* Y-Al-Pt-Rh compound Y₄Al₄PtRh₃ in R-3m: ML-DFT-r2SCAN hyperbolic bandwidth 0.000 eV
* potassium carbodiimide (K₂CN₂) in C2/m, temp. 300 K: ML-DFT-r2SCAN isochoric volumetric heat capacity 1.78 MJ/(m³ K)
* RbBa2Ni2S3 in Pmm2: ML-DFT-r2SCAN maximum local magnetic moment 0.72 μ_B
* yttrium palladium germanide (Y₂Pd₆Ge) in P-3m1: ML-DFT-r2SCAN mean sound velocity vm 2.07 km s⁻¹
* Ba4HfTi3Ge4O20 in P-1: ML-r2SCAN shifted to the HSE06 gap direct absorption coefficient at 589 nm 0.0 per μm
* potassium bichromate (K₂Cr₂O₇) in C2/c: ML-DFT-r2SCAN valence-band separation Ev1 − Ev2 0.002 eV
* Ag₂BiSbTe₄ in I-4m2: ML-r2SCAN+rVV10 negative ratio of transverse to axial strain 0.342
* Ca-Au-Zn compound Ca₃Au₂Zn₄ in C2/m: ML-DFT-r2SCAN 66 component of the elastic stiffness tensor in Voigt notation 23.4 GPa